Values estimated by a neural network for known or invented materials.

[ML-r²SCAN+U] BaP2O7 (10-12) in P-3c1, trigonal, from the bulk band edges: IP = 8.01 eV
[ML-DFT-HSE06] Al2GeSe4 in C2/m, (110) surface, from the bulk band edges: IP = 5.24 eV
[ML-DFT-r2SCAN] Ir2La5O12 (11-2) in C2/m, monoclinic, from the bulk band edges: IP = 4.27 eV
[ML-DFT-r2SCAN] AlZnAsSe (01-12) in R3m, rhombohedral, from the bulk band edges: IP = 5.71 eV
[ML-DFT-HSE06] Sr3CaNb2O9 in P-3m1, (20-21) surface, from the bulk band edges: IP = 5.92 eV
[ML-DFT-r2SCAN] calcium selenate (001) in Pnma, orthorhombic, from the bulk band edges: IP = 8.40 eV
[ML-r²SCAN+U] VBa2O4 (100) in P21/c, monoclinic, from the bulk band edges: IP = 2.11 eV
[ML-r²SCAN+U] Mg3B2S6 (010) in Pnnm, orthorhombic, from the bulk band edges: IP = 6.42 eV